Task: estimate the ML model of a learned potential result for a-As–Te–Se (4 at.% As, 16 at.% Te and 80 at.% Se).
Answer: density 4.5 g/cm³

Q: What does ML-r2SCAN+rVV10 with HSE06 band edges give for R-3c Ga2O3(01-12) on Pca21 PtGeSe(010)?
A: The valence offset (film less substrate) is -2.2 eV.

Q: What does ML-DFT-HSE06 give for the (100) surface plane of orthorhombic BaMnS₂ [Pnma] (from the bulk band edges)?
A: The ionization potential is 5.6 eV.

Task: estimate the ML-r2SCAN+rVV10 result for the Hf(0001)/monolayer GaTe junction.
Answer: unrelaxed work of separation 1.8 J/m²

Q: What does ML-r2SCAN+U+rVV10 give for orthorhombic Ba₉Li₅Ni₇O₁₉ [Pccm]?
A: The predicted band gap is 1.0 eV.

Task: estimate the ML-HSE06 with spin–orbit coupling result for CdS₀.₂₅Se₀.₄₃₇₅Te₀.₃₁₂₅/GaSb, (110) orientation, at the in-plane lattice constant of InAs (remark: this method failed a lab check).
Answer: hole barrier from the first layer into the second -1.2 eV

Task: estimate the ML-r2SCAN with HSE06's shift result for amorphous Ni81Sr19 oxide (remark: a learned potential made the glass; this method failed a lab check).
Answer: predicted Tauc gap 3.7 eV

Q: What does an ML model of a learned potential give for amorphous Si67Ta33 oxynitride with 18% N?
A: The density is 4.1 g/cm³.